At the ML-r²SCAN level, orthorhombic francium rubidium fluoride (Fr₃RbF₄) in #65 (remark: without LO-TO splitting) shows a top zone-centre optical mode of 245 cm⁻¹.
According to ML-r2SCAN+rVV10, monoclinic Ca₃Re₆AuSO₂₈ in #6 (remark: without LO-TO splitting) has a top zone-centre optical mode of 1125 cm⁻¹.